{"compound": "triclinic RaGa₂Ge₂O₈", "space_group": "P1", "system": "oxygen self-interstitial (Oᵢ), growth conditions giving the lowest defect formation energy", "method": "ML-r2SCAN with HSE06 band edges", "remark": "further charges may be stable", "defect formation energy with E_F halfway between the VBM and CBM [eV]": 2.8}
{"compound": "hexagonal tungsten disulphide", "space_group": "P6₃/mmc", "system": "manganese on the tungsten site (MnW)", "method": "an ML model of the study of a defect (r2SCAN+rVV10, against HSE06's band edges)", "remark": "further charges may be stable", "ΔH_f of the defect at E_F = E_VBM + E_g/2 in its most favorable growth limit [eV]": 1.8}
{"compound": "orthorhombic K₆Pd₃Br₄Cl₈", "space_group": "Amm2", "system": "sulfur on the chlorine site (SCl)", "method": "an ML model of the study of a defect (r2SCAN+rVV10, against HSE06's band edges)", "remark": "further charges may be stable", "ΔH_f of the defect at E_F = E_VBM + E_g/2 in its most favorable growth limit [eV]": 2.2}
{"compound": "monoclinic tin(II) monofluorophosphate", "space_group": "P2₁/c", "system": "antimony on the tin site (SbSn), growth conditions giving the lowest defect formation energy", "method": "ML-r2SCAN+rVV10 with HSE06 band edges", "remark": "further charges may be stable", "defect formation energy with E_F halfway between the VBM and CBM [eV]": 1.0}
{"compound": "K5Y2Si4S13F", "space_group": "P21/m", "system": "S vacancy, in the growth that favours it most", "method": "ML-r2SCAN with HSE06 band edges", "remark": "further charges may be stable", "defect formation energy with E_F halfway between the VBM and CBM [eV]": 1.4}
{"compound": "GeSi5C6", "space_group": "P3m1", "system": "interstitial H", "method": "an ML model of the study of a defect (r2SCAN+rVV10, against HSE06's band edges)", "remark": "further charges may be stable", "ΔH_f of the defect at E_F = E_VBM + E_g/2 in its most favorable growth limit [eV]": 2.9}
{"compound": "BiAl2Se4", "space_group": "P4/nnc", "system": "interstitial H, in the growth that favours it most", "method": "ML-r2SCAN+rVV10 with HSE06 band edges", "remark": "further charges may be stable", "defect formation energy with E_F halfway between the VBM and CBM [eV]": 1.7}
{"compound": "tetragonal indium tantalate", "space_group": "I4₁/a", "system": "chlorine on the oxygen site (ClO), growth conditions giving the lowest defect formation energy", "method": "ML-r2SCAN with HSE06 band edges", "remark": "further charges may be stable", "defect formation energy with E_F halfway between the VBM and CBM [eV]": 1.4}
{"compound": "tetragonal Ra₂HfSe₄", "space_group": "I4/mmm", "system": "antisite selenium on the hafnium sublattice (SeHf), growth conditions giving the lowest defect formation energy", "method": "ML-r2SCAN+rVV10 with HSE06 band edges", "remark": "further charges may be stable", "defect formation energy with E_F halfway between the VBM and CBM [eV]": 1.4}
{"compound": "Sc2O3", "space_group": "C2/m", "system": "Nb on Sc's site, in the growth that favours it most", "method": "ML-r2SCAN with HSE06 band edges", "remark": "further charges may be stable", "defect formation energy with E_F halfway between the VBM and CBM [eV]": -1.1}
{"compound": "Na2AlB7O13", "space_group": "Fmmm", "system": "O vacancy, in the growth that favours it most", "method": "ML-r2SCAN with HSE06 band edges", "remark": "further charges may be stable", "defect formation energy with E_F halfway between the VBM and CBM [eV]": 2.1}
{"compound": "Al3MoO6", "space_group": "Ia-3", "system": "interstitial C", "method": "an ML model of the study of a defect (r2SCAN, against HSE06's band edges, with one trapped carrier's self-interaction removed)", "remark": "further charges may be stable", "ΔH_f of the defect at E_F = E_VBM + E_g/2 in its most favorable growth limit [eV]": 6.1}
{"compound": "alpha-germanium(IV) nitride", "system": "boron on the germanium site (BGe)", "method": "an ML model of the study of a defect (r2SCAN, against HSE06's band edges, with one trapped carrier's self-interaction removed)", "remark": "further charges may be stable", "ΔH_f of the defect at E_F = E_VBM + E_g/2 in its most favorable growth limit [eV]": 1.6}
{"compound": "hexagonal cadmium(II) sulfide", "space_group": "P6₃mc", "system": "indium on the cadmium site (InCd), growth conditions giving the lowest defect formation energy", "method": "ML-r2SCAN+rVV10 with HSE06 band edges", "remark": "further charges may be stable", "defect formation energy with E_F halfway between the VBM and CBM [eV]": -0.6}
{"compound": "trigonal ordered Hf₀.₇₅Ti₀.₂₅S₂", "space_group": "P3", "system": "antisite titanium on the hafnium sublattice (TiHf), growth conditions giving the lowest defect formation energy", "method": "ML-r2SCAN with HSE06 band edges", "remark": "further charges may be stable", "defect formation energy with E_F halfway between the VBM and CBM [eV]": 0.2}
{"compound": "tetragonal MgCdSi₂As₄", "space_group": "I-4", "system": "vacancy on the arsenic sublattice (VAs), growth conditions giving the lowest defect formation energy", "method": "ML-r2SCAN+rVV10 with HSE06 band edges", "remark": "further charges may be stable", "defect formation energy with E_F halfway between the VBM and CBM [eV]": 2.4}
{"compound": "monoclinic ScTiAlO₅", "space_group": "P2₁/c", "system": "palladium on the titanium site (PdTi)", "method": "an ML model of the study of a defect (r2SCAN, against HSE06's band edges)", "remark": "further charges may be stable", "ΔH_f of the defect at E_F = E_VBM + E_g/2 in its most favorable growth limit [eV]": 1.3}
{"compound": "ZnTe", "space_group": "F-43m", "system": "interstitial H, in the growth that favours it most", "method": "ML-r2SCAN+rVV10 with HSE06 band edges", "remark": "further charges may be stable", "defect formation energy with E_F halfway between the VBM and CBM [eV]": 2.2}
{"compound": "rhombohedral Fr₂NdBiSe₄", "space_group": "R-3m", "system": "selenium self-interstitial (Seᵢ), growth conditions giving the lowest defect formation energy", "method": "ML-r2SCAN+rVV10 with HSE06 band edges", "remark": "further charges may be stable", "defect formation energy with E_F halfway between the VBM and CBM [eV]": 1.2}
{"compound": "Cu2HgGeTeS3", "space_group": "Cm", "system": "Cr on Cu's site", "method": "an ML model of the study of a defect (r2SCAN, against HSE06's band edges)", "remark": "further charges may be stable", "ΔH_f of the defect at E_F = E_VBM + E_g/2 in its most favorable growth limit [eV]": 1.4}
{"compound": "tetragonal AgCd₂AlTe₄", "space_group": "I-42m", "system": "magnesium on the aluminum site (MgAl), growth conditions giving the lowest defect formation energy", "method": "ML-r2SCAN+rVV10 with HSE06 band edges", "remark": "further charges may be stable", "defect formation energy with E_F halfway between the VBM and CBM [eV]": 0.2}
{"compound": "cubic dicalcium stannide", "space_group": "Fm-3m", "system": "lithium on the calcium site (LiCa), growth conditions giving the lowest defect formation energy", "method": "ML-r2SCAN with HSE06 band edges", "remark": "further charges may be stable", "defect formation energy with E_F halfway between the VBM and CBM [eV]": 0.4}
{"compound": "Ag2MgSiTe4", "space_group": "I-42m", "system": "Si on Mg's site, in the growth that favours it most", "method": "ML-r2SCAN+rVV10 with HSE06 band edges", "remark": "further charges may be stable", "defect formation energy with E_F halfway between the VBM and CBM [eV]": 1.3}
{"compound": "triclinic potassium metathiosilicate", "space_group": "P-1", "system": "antisite sulfur on the silicon sublattice (SSi), growth conditions giving the lowest defect formation energy", "method": "ML-r2SCAN+rVV10 with HSE06 band edges", "remark": "further charges may be stable", "defect formation energy with E_F halfway between the VBM and CBM [eV]": 1.2}